# Surrogate-model predictions for known or invented materials

When the MoSi2(110)/ML GaS junction is calculated with ML-r2SCAN+rVV10 with HSE06 band edges (remark: this method failed a lab check), the n-type Schottky barrier height is 0.54 eV.

When monolayer BiOCl on Ru(10-11) is calculated with ML-r2SCAN+rVV10 with HSE06 band edges (remark: this method failed a lab check), the n-type Schottky barrier height is -0.31 eV.